NbRuPtGa (I-4m2) | ML-DFT (r2SCAN) | lowest plasmon: 16.0 eV